{"formula": "Ca2Mn2P2N", "sg": "C2/m", "xc": "ML-r²SCAN", "formation energy from the elements [eV/atom]": -1.02}
{"formula": "tetragonal HfPt4Al", "sg": "P4/mmm, No. 123", "xc": "ML-r²SCAN", "formation energy from the elements [eV/atom]": -1.08}